Crystal, Symmetry, Case, Method, Remark, Result
Sr3Au2Sn, No. 123, -, ML-r²SCAN, -, predicted band gap 0.0 eV
Rb2PtO4(010) surface, No. 62, from the bulk band edges, ML-r²SCAN, -, ionization energy 5.1 eV
Zr2Pd on AlGaN2(000-1), -, -, ML-r²SCAN, -, γ_int -0.7 J/m^2
amorphous Y46Lu28Sc26 oxide, -, -, ML-r2SCAN+rVV10, a learned potential made the glass, mass per unit volume 6.0 g/cm^3